Surrogate-model predictions

orthorhombic Ba2ZnSb2 (010)/orthorhombic BaBr2 (100)
functional: ML-r²SCAN+rVV10
work of separation: 0.4 J m⁻²